Values estimated by a neural network for possibly hypothetical materials (not simulated directly):

MnPtBiO6 in P-31c by ML-r²SCAN => vibrational contribution to the free energy at 1000 K -223 meV atom⁻¹
Na₂MgZnO₃ in P4₃2₁2, no. 96 by ML-r²SCAN => vibrational contribution to the free energy at 1000 K -250 meV atom⁻¹
AgAuS₄ in P2/c, no. 13 by ML-r²SCAN => vibrational contribution to the free energy at 1000 K -386 meV atom⁻¹
Sn₂MnZrS₅ in Cmc2₁, no. 36 by ML-r²SCAN => vibrational contribution to the free energy at 1000 K -400 meV atom⁻¹
InAlCr2O6 in R3 by ML-r²SCAN+U => vibrational contribution to the free energy at 1000 K -156 meV atom⁻¹
Ba₃Hg₂TeSe₄ in Imm2, no. 44 by ML-r²SCAN+rVV10 => vibrational contribution to the free energy at 1000 K -565 meV atom⁻¹
Rb₃Mo₂Cl₉ in P6₃/mmc, no. 194 by ML-r²SCAN+U+rVV10 => vibrational contribution to the free energy at 1000 K -460 meV atom⁻¹
K2AlH5 in I-4 by ML-r²SCAN => vibrational contribution to the free energy at 1000 K -111 meV atom⁻¹